Estimates from a network trained on simulations:

Calculations on the (112) surface of NiPt4 (C2/m) with ML-DFT-PBEsol yield a vacuum work function of 5.60 eV.